{"formula": "KCa9Bi3S14", "sg": "Ia-3d", "case": "Y_Ca", "xc": "ML-r2SCAN with HSE06 band edges", "remark": "further charges may be stable", "(1+/0) donor level above the valence band [eV]": 2.24}